| Crystal | Space group | Case | Method | γ_surf [J/m²] |
|---|---|---|---|---|
| tetragonal SrLi11 | I4_1/amd, no. 141 | (112) surface | ML-r2SCAN meta-GGA | 0.48 |